Estimated by a model fitted to DFT

estimated HSE06 predicts that substitutional N on the C sublattice paired with a Cr_i interstitial in diamond (remark: shallow levels aren't counted) has a thermodynamic +1/0 level above the valence band of 3.59 eV.
estimated HSE06 gives the Ba_Mo-Mg_Mo pair in 2H-MoS2 in P63/mmc (remark: shallow levels aren't counted) a (0/-1) level measured from the valence band maximum of 0.59 eV.
ML-estimated HSE06 gives As_O + V_O complex [+3] in α-Al2O3 a hopping barrier for long-range diffusion of 2.6 eV.
surrogate r2SCAN gives interstitially diffusing Se with charge +1 in α-quartz SiO2 a migration enthalpy of 0.5 eV.